Estimated by a model fitted to DFT

Within estimated r2SCAN, the B_Ti-V_Ti pair in TiSi2 [Fddd] (C54) is found to have a hopping barrier for long-range diffusion of 3.57 eV.
An extra Be atom between lattice sites and the Pd_Si substitutional defect on neighbouring sites in silicon was studied in estimated HSE06, where its pair binding energy (Pd_Si(0) + Be_i(+2) → Pd_Si–Be_i(+2)) equals 0.7 eV.
The 1NN complex of In substituting for Ga with Mo at a site normally held by Ga in β-Ga2O3 was studied in surrogate HSE06 (remark: shallow levels aren't counted), where its (+2/+1) level measured from the valence band maximum equals 2.04 eV.
Within ML-estimated HSE06, mobile interstitial P in the +1 charge state in YOF [R-3m] (rhombohedral) is found to have a rate-limiting migration barrier of 1.23 eV.
Na on the Ga sublattice directly beside the Ga_As substitutional defect in zinc-blende GaAs [F-43m] was studied in ML-estimated HSE06, where its binding energy (positive if they attract) (Ga_As(0) + Na_Ga(-2) → Ga_As–Na_Ga(-2)) equals 0.54 eV.
Within ML-HSE06, Sr replacing a Si atom paired with a vacancy on the Si site in alpha-quartz SiO2 is found to have a binding energy for all-neutral constituents of 4.63 eV.
Within estimated HSE06, the C_Si-Lu_Si pair in 4H-SiC is found to have a stabilization energy of the pair in C_Si(0) + Lu_Si(0) → C_Si–Lu_Si(0) of 0.96 eV.
One W atom in place of a host La atom with the Y-on-La substitution as its nearest neighbour in hexagonal La2O3 [P-3m1] was studied in ML-HSE06, where its energy gain upon W_La(-2) + Y_La(0) → W_La–Y_La(-2) equals 0.15 eV.
Substitutional Cd on the Al sublattice diffusing with a Al vacancy with charge -4 in Al2O3 [C2/m] (θ-phase) was studied in ML-HSE06, where its migration barrier equals 2.47 eV.
A Be_Ga substitution next to calcium at an indium site in In0.5Ga0.5As, with In and Ga in alternate (001) planes (the real alloy is mostly random) was studied in surrogate HSE06, where its defect-pair binding energy for Be_Ga(-1) + Ca_In(-1) → Be_Ga–Ca_In(-2) equals -0.29 eV.
Within surrogate HSE06, Sr in place of one Zn atom beside an Al atom occupying a Ga site in crystalline InGaZnO4, with Ga and Zn ordered in rows is found to have a binding energy associated with Al_Ga(0) + Sr_Zn(+1) → Al_Ga–Sr_Zn(+1) of 0.06 eV.
Within surrogate HSE06, the nearest-neighbour configuration of the S_O substitutional defect and the Sc-on-In substitution in bixbyite In2O3 [Ia-3] is found to have an energy released by the reaction S_O(+2) + Sc_In(0) → S_O–Sc_In(+2) of 0.31 eV.